Formula, Space group, Theory, Result
Mn2CoSi3(102) surface, "Pnma, #62", ML-r2SCAN, specific surface energy 1.81 J/m2
Fe2Ti5O13, Cmcm, ML-r2SCAN, electronic part of the relative permittivity at the r²SCAN level 6.31
Ba2RhOF6, "Cc, #9", ML-r2SCAN, optical permittivity ε_opt 4.37
N2NbO5, "Pbcn, #60", ML-r2SCAN, estimated band-gap energy 1.06 eV